ZnSbRuCl2O3 (space group C2/m) by ML-r2SCAN+rVV10 -> hole effective mass 5.1 m₀
Ti3ThO8 (space group P-1), neutral thorium vacancy defect (Vac_Th), Th-rich growth conditions by ML-DFT-r2SCAN -> energy of formation 14.92 eV
monoclinic V2O5(001) deposited on cubic ZnS(100) by ML-r2SCAN+rVV10 with HSE06 band edges -> barrier height for holes going from the film to the substrate -2.01 eV
P4/mmm CuAu(001) on Pmc21 ScAlN2(010) [wurtzite (10-10)] by ML-r2SCAN+rVV10 with HSE06 band edges (remark: this method failed a lab check) -> electron injection barrier 2.11 eV
Zn3Cu6Ni2Pt2S26(112) slab (space group P4/nmm) by ML-r2SCAN+rVV10 -> surface energy 0.63 J/m²
Ge8H12MgN2O8 (space group I222) by ML-r2SCAN+rVV10 -> modulus of rigidity 12.2 GPa
hafnium oxysulfide (space group P2_13), niobium replacing hafnium (Nb_Hf) by ML-DFT-HSE06 (remark: further charges may be stable) -> trap level Et − Ev (−1/0) 2.57 eV
BaHfAs2 (space group P4_32_12), neutral arsenic vacancy defect (Vac_As), As-rich growth conditions by ML-DFT-r2SCAN -> energy of formation 3.23 eV
Ag2Ti4O9 (space group P-3c1) by ML-PBE0 (remark: without LO-TO splitting) -> highest-frequency Γ mode without LO–TO splitting 799 cm-1
amorphous Co81Mg19 oxide by ML-r2SCAN+rVV10 (remark: a learned potential made the glass) -> material density 5.12 g/cc
Ca7V3N9 (space group P-1) by ML-r2SCANh -> static relative permittivity 17.4
MgAl3SiP5 (space group P21), (100) surface by ML-DFT-r2SCAN -> surface energy 0.89 J/m²